Machine-learning estimates, not calculations

{"formula": "zinc-blende ZnSe", "sg": "F-43m", "case": "K substituting for Zn paired with interstitial O", "xc": "ML-estimated HSE06", "binding energy (Fermi level at mid-gap) [eV]": 0.3}
{"formula": "wurtzite ZnO", "sg": "P63mc", "case": "F interstitial beside a N_O substitution", "xc": "estimated HSE06", "remark": "shallow levels aren't counted", "+4/+2 ionization level above the VBM [eV]": 0.42}